Rough figures, taken from calculations and perturbed at random

approximate DFT-HSE06 run on beta-Ga2O3 in C2/m, No. 12, pair made of a Mg-for-Ga substitution and a H interstitial finished: transition level above valence band (+1/0) = 0.1 eV
approximate DFT-HSE06 run on 2H-WS2, sulfur–tungsten divacancy (remark: a lower state of v_S–v_W(-1) may be missing) finished: transition level above valence band (-1/-2) = 0.54 eV
approximate DFT-HSE06 run on GaN, pair made of an Al-for-Ga substitution and a C-for-N substitution finished: transition level above valence band (+3/0) = 0.38 eV
approximate DFT-HSE06 run on 4H-SiC in P63mc, No. 186, pair made of an O-for-C substitution and the C vacancy finished: transition level above valence band (+1/0) = 2.45 eV